Surrogate-model predictions for possibly hypothetical materials

| compound | symmetry | case | method | remark | result |
|---|---|---|---|---|---|
| TaN (100) contact to ML TiS3 | - | - | ML-r²SCAN+rVV10 with HSE06 band edges | this method failed a lab check | electron barrier height 0.02 eV |
| O10H6Cl4GaNSe2 | P-1 | - | ML-r²SCAN+rVV10 | - | hole effective mass 13.3 mₑ |
| orthorhombic GaY | Cmcm | - | ML-r2SCAN meta-GGA | - | average linear thermal expansion coefficient at 300 K 11.6 ppm/K |
| GdVO4 | I41/a | Mo on V's site | ML-HSE06 hybrid DFT | further charges may be stable | (0/+1) CTL above the VBM 3.49 eV |
| monoclinic AuCuS3 | C2/c | (201) slab | ML-RPBE | - | E_ads(O) from RPBE 1.71 eV |
| tetragonal RbCs3Te2 | P-4m2 | at 300 K | ML-r²SCAN+rVV10 | - | lattice contribution to thermal conductivity in the isotopically pure limit 0.72 W/mK |
| Ca4BaSe5 | Pnnm | (100) surface, from the bulk band edges | ML-r²SCAN+rVV10 | - | IP 4.73 eV |
| Y0.5Bi0.5Al0.25In0.75O3/KNbO3 on BaZr0.25Ti0.75O3(001) | - | - | an ML model of a dielectric-dependent hybrid+SOC | this method failed a lab check | valence band lineup (Y0.5Bi0.5Al0.25In0.75O3 measured from KNbO3) 0.61 eV |
| triclinic K3SiSb3Te8 | P-1 | temperature: 300 | ML-r²SCAN+D4 | - | Tr(κL)/3 of the isotopically pure material at 300 K (BTE, r2SCAN functional) 0.33 W/mK |
| monoclinic HgPbBaO2Cl2 | Cm | - | ML-r²SCAN+rVV10 | - | me* 0.94 mₑ |
| ErH2 on top of CdSe (10-10) | - | - | ML-r²SCAN with HSE06 band edges | this method failed a lab check; 4f levels left out | electron barrier height -0.39 eV |
| Sc4Fe7Si | P-3m1 | - | ML-r2SCAN meta-GGA | - | shear modulus G 77 GPa |